crystal; method; interface energy [J/m²]
Zr5Si3 on 6H-SiC(0001); ML-r2SCAN; 1.83
Ca/InP(110) Schottky junction; ML-r2SCAN; -3.26
ScIn3/AlGaAs2(110) Schottky junction; ML-r2SCAN; 0.40
Zr2Si/ZnO(0001) Schottky junction; ML-r2SCAN; -4.33
BaSi/c-BN(110) Schottky junction; ML-r2SCAN; 3.03
VRh on InGaP2(110); ML-r2SCAN; 0.06
LaSi/diamond(110) Schottky junction; ML-r2SCAN; 3.64
Pd3B/c-BN(001) Schottky junction; ML-r2SCAN; 4.29
Pt2Sn3 on Ge(111); ML-r2SCAN; 0.56
NiB/Ga2AsP(110) Schottky junction; ML-r2SCAN; 0.96
Sc5Si3/Ga2AsP(001) Schottky junction; ML-r2SCAN; -0.55
YGe on CdZnTe2(001); ML-r2SCAN; -0.31
CuAl/ZnS(001) Schottky junction; ML-r2SCAN; 0.74
Ni2P on AlN(0001); ML-r2SCAN; 1.82
CrSi on β-Ga2O3(001); ML-r2SCAN; 1.65
TaPd3/ZnO(000-1) Schottky junction; ML-r2SCAN; 0.52